Approximate values: calculated results with some random noise added.

With approximate dielectric-dependent hybrid + SOC, the conduction band lineup (second layer measured from the first layer) for the interface of β-(Al<sub>0.375</sub>Ga<sub>0.625</sub>)<sub>2</sub>O<sub>3</sub> with β-(Al<sub>0.75</sub>Ga<sub>0.25</sub>)<sub>2</sub>O<sub>3</sub>, (010) orientation, at the in-plane lattice constant of β-Al<sub>0.75</sub>Ga<sub>1.25</sub>O<sub>3</sub> is 0.6 eV.
The three-dimensional migration energy for diffusion of the S<sub>O</sub>-V<sub>O</sub> complex in cubic Y<sub>2</sub>O<sub>3</sub> (yttria) (#206, bixbyite, q=0) (remark: At the highest saddle the closed shell isn't the lowest electronic state), according to approximate HSE, is about 2.9 eV.
For the n-SBH change for substitutional B on Si site 2 of plane 5, with 4 Si nearest neighbors, in sample 20 of an amorphous Ti<sub>0.50</sub>Si<sub>0.50</sub> contact to Si, the approximate r2SCAN (VASP, relaxed, k points: 6) value is 1.13 eV.
This section concerns diffusion of interstitial potassium in hexagonal WSe<sub>2</sub> (tungsten diselenide) (#194, bulk 2H, q=+1) (remark: r2SCAN's barrier changed by -0.31 eV from the smaller supercell to the larger, so it may not be converged in the cell's size), whose migration barrier in the (0 0 1) plane in approximate HSE is about 1.20 eV.
The short answer is that the approximate r2SCAN+rVV10 interfacial work of separation for FeNi<sub>3</sub>(100) [Pm-3m] covered by Bi<sub>2</sub>Ir<sub>2</sub>O<sub>7</sub>(100) [Fd-3m] is 2.36 J/m².
This section concerns F<sub>O</sub>-Be<sub>Ga</sub> in β-gallium(III) oxide, whose lowest obtained energy ΔE<sub>min</sub> at 3.3 Å defect spacing and charge 0, measured from the closest-pair configuration in approximate r²SCAN is 0.6 eV.
In approximate r²SCAN, the grain boundary segregation free energy associated with the Al(W) alloy at 500 K is -0.42 eV.
